Surrogate-model predictions for materials that may not exist (not calculations):

At the ML-HSEsol level, Ca2FH4 in #62 shows a static dielectric constant of 10.4.
At the ML-HSE06+D3 level, ordered GaTe2.5S0.5P in #19 shows an electronic part of the relative permittivity (ε_el) of 8.9.
According to ML-r²SCAN+rVV10, Bi4Pt2Pd in #12 has a bulk modulus of 95 GPa.
At the ML-r²SCAN+rVV10 level, Ca5IBr4F5 in #85 shows an effective mass of electrons of 0.83 m₀.
According to ML-r²SCAN, AgTa2O6 in P-31m has a bulk modulus of 108 GPa.
At the ML-r²SCAN+rVV10 with HSE06 band edges level, cubic cesium tellurium bromide (111) contacted by cubic aluminum(111) (remark: this method failed a lab check) shows an n-type Schottky barrier of 0.59 eV.
At the ML-HSE06 level, La0.62Al0.27Y0.11Ox glass (remark: a learned potential made the glass) shows a predicted electronic band gap taking tail states into account of 4.96 eV.
At the ML-r²SCAN level, a SiTiC2(102) slab in #122 shows a surface energy per unit area of 2.42 J m⁻².
According to ML-r²SCAN with hybrid band edges, amorphous Ta0.8Hf0.2O2.4 on InP (remark: a learned potential made the glass; this method failed a lab check) has a conduction-band offset ΔE_c (insulator relative to the semiconductor) of 1.97 eV.
At the ML-HSE06 level, LaCrO4 in I4122 shows an electronic part of the relative permittivity (ε_el) of 3.94.
According to ML-r²SCAN, Fe3Ta5 in #193 has a bulk resistivity at room temperature of 98 μΩ·cm.
At the ML-r²SCAN level, Al9Ni4Sc11 in #65 shows a predicted E_g of 0.00 eV.
According to ML-r²SCAN, Nb5Pd4Au6 in P42/n has a free-carrier plasma frequency of 2.70 eV.
According to ML-HSE06, Cs4Ag2VPSe8 in P-1 has a predicted E_g of 2.05 eV.
At the ML-r²SCAN+U level, MoLuO4 in #15 (remark: without LO-TO splitting) shows a top zone-centre optical mode of 810 1/cm.
At the ML-r²SCAN level, AlMoHf in #164 shows a shear modulus of 68 GPa.
According to ML-r²SCAN+rVV10, BiSb3Te3SeCl4 in #82 has a hole effective mass of 1.04 m₀.
At the ML-r²SCAN+U+rVV10 level, VMgCsBr6 in #5 shows a hole effective mass of 9.6 m₀.
At the ML-r²SCAN+U level, AgCrSe2O6 in #33 shows an E_f of -1.18 eV/atom.
According to ML-r²SCAN with HSE06 band edges, LaSi on AlGaN2(0001) (remark: this method failed a lab check) has an n-type Schottky barrier of 0.63 eV.
At the ML-HSE06 level, a NbNa3O4(110) slab in #217 (from the bulk band edges) shows an ionisation energy of 5.86 eV.
According to ML-r²SCAN, amorphous Zr77Mo15Nb8 (remark: a learned potential made the glass) has an E_form of 0.15 eV/atom.
At the ML-r²SCAN+rVV10 level, a Zr3Na3PS6F6(110) slab in #9 shows a surface energy per unit area of 0.45 J m⁻².
At the ML-r²SCAN, quasi-harmonic to first order level, Ta4Ag3Nb4C2 in Amm2 shows an average linear CTE at 300 K (r2SCAN) of 7.0 10⁻⁶/K.